Estimates, from a fitted model

# ML-estimated coefficient of thermal conductivity [W/(cm K)]; ML-estimated highest zone-centre phonon frequency [wavenumbers]
As₈Se₃S₉: 0.014 368
SmBiSe2O: 0.014 386
CaHg₅Sb₄: 0.058 160
SrP₃: 0.023 468
BiPMo₂O₈: 0.031 1048
BaCuSb: 0.026 166
Ba₀.₉₉₉Pr₀.₀₀₁F₂.₀₀₁: 0.066 247
CsYF4: 0.019 441
BaGa₂SiSe₆ (R3, #146): 0.0065 443
Ag₀.₅₄Te₀.₄₆: 0.053 165
La₀.₅₄Nd₀.₄₆B₆: 0.77 1176
CdAg₂SnSe₄: 0.008 233
FeNiSb: 0.20 242
MgGeP₂: 0.21 404
ScAgSeI₂: 0.0074 248
Ba₁.₅Sr₀.₅SnO₄: 0.024 689
CeSi₂Sn₃O₁₂: 0.066 957
Cd₃TeSe₂: 0.030 186
VGeTe₃ (R3̄, #148): 0.015 328
In3C2N5: 0.069 1962
SrHfZnS₄: 0.011 389
In₂Ru: 0.043 233
Gd₂Co₁₂As₇: 0.022 327
Yb2SbP: 0.026 270
Pb₄B₂N₄O (Cmce, #64): 0.025 1626
In₂Si₂Te₆As₄S₃: 0.0068 436
Na₄La₄Fe₂O₁₁: 0.028 625
LiCdBi: 0.025 203
SnGe4Co3Si2: 0.20 393
LiAlS₂: 0.10 466
TeS2: 0.018 376
AgHoSe₂: 0.009 188